Machine-learning estimates, not calculations

| Crystal | Case | Theory | Binding energy ((Br_O-F_O)⁰ from Br_O⁻ + F_O⁺, positive if bound) [eV] |
|---|---|---|---|
| m-hafnium oxide | Br atom occupying an O lattice site next to a F atom occupying an O lattice site | ML-estimated DFT-HSE06 | 0.69 |